Al2Zn9Sr3 in I422, no. 97 / ML-r2SCAN / plasma energy ħω_p: 4.33 eV
AuCuZr4 in P4/mmm, no. 123 / ML-r2SCAN / plasma energy ħω_p: 3.40 eV
Sc2PtIr3 in R-3m / ML-r2SCAN / plasma energy ħω_p: 3.67 eV
Cu6Th5 in Cmmm, no. 65 / ML-r2SCAN / plasma energy ħω_p: 3.35 eV